Machine-learning estimates, not calculations

Calculations on cubic GeTe (100) on a BiPO4 (10-10) substrate with estimated r2SCAN+rVV10 yield a work of separation of 0.37 J/m². Calculations on the interface between Rh (001) and Ta-terminated TaN (0001) (ε-TaN type) with estimated r2SCAN+rVV10 (remark: this method has passed no lab check, and failed one on pairs that react) yield a work of separation of 6.75 J/m². With estimated r2SCAN+rVV10, we obtain for Fm-3m Pt(111) on P-421c Pd4S(110) a work of separation of 3.47 J/m². Calculations on Mo (111) on a MgB4 (100) substrate with estimated r2SCAN+rVV10 (remark: this method failed a lab check: work of separation) yield a work of separation of 3.4 J/m². With estimated r2SCAN+rVV10, we obtain for NaCl (100) on a CaCN2 (01-12) substrate a work of separation of 0.32 J/m². With estimated r2SCAN+rVV10, we obtain for cubic TaN (100) on an YCo5 (11-21) substrate a work of separation of 3.25 J/m². With estimated r2SCAN+rVV10, we obtain for Fe2B (101) on a Ta2Se (001) substrate a work of separation of 0.98 J/m². With estimated r2SCAN+rVV10, we obtain for V3S (110) on a SrPd5 (0001) substrate a work of separation of 3.44 J/m². Calculations on Fm-3m Pd(100) on C2/c Li3TaO4(001) with estimated r2SCAN+rVV10 (remark: this method failed a lab check: work of separation) yield a work of separation of 1.14 J/m². Calculations on P63/mmc Zr(10-10) on R-3m RbNdO2(10-14) with estimated r2SCAN+rVV10 (remark: this method failed a lab check: work of separation) yield a work of separation of 1.28 J/m². With estimated r2SCAN+rVV10, we obtain for hexagonal NbN (10-11) on a Co2MnSi (110) substrate a work of separation of 3.84 J/m². With estimated r2SCAN+rVV10, we obtain for Pt3Si (11-1) on a CaGa4O7 (100) substrate (remark: this method failed a lab check: work of separation) a work of separation of 1.89 J/m².